Surrogate-model predictions

[ML-r2SCAN+rVV10] Pt2Si3(0001)/Ta3AlC2(0001): work of separation = 4.1 J/m²
[ML-r2SCAN+rVV10] NbSi2(0001) (C40 structure) with an Os(0001) overlayer (remark: this method has passed no lab check, and failed one on pairs that react): work of separation = 4.7 J/m²